A fitted model's guesses for real and hypothetical materials (not first-principles results).

CaMnCdS₄ [Imm2, No. 44] was studied in ML-HSE06, where its estimated bandgap equals 0.52 eV.
La₄As₃Te [Pbcn, No. 60] was studied in ML-r2SCAN+rVV10, where its estimated bandgap equals 0.00 eV.
Within ML-r2SCAN+rVV10, with HSE06's ε∞, Gd3ScTiN2O13 [Ia-3] is found to have a static dielectric constant of 15.1.
Within ML-r2SCANh, Tl6UO6 [Pnma] (remark: without LO-TO splitting) is found to have a highest-frequency Γ mode without LO–TO splitting of 652 cm-1.
Within ML-r2SCAN+U, the Ba₂CuWO₆ (110) surface [I4/mmm, No. 139] is found to have an IP of 5.78 eV.
An interstitial Si atom in diarsenic tritelluride (As₂Te₃) [R3̄m, No. 166] was studied in an ML model of the study of a defect (r2SCAN+rVV10, against HSE06's band edges) (remark: further charges may be stable), where its mid-gap defect formation energy in the most favourable chemical-potential limit equals 1.46 eV.
Within ML-r2SCAN with HSE06 band edges, Ag3In on InP(110) (remark: this method failed a lab check) is found to have a Schottky barrier height for electrons of 0.47 eV.
PtZr₇O₁₆ [P1, No. 1] was studied in ML-GW (G0W0@r2SCAN), where its estimated bandgap equals 4.08 eV.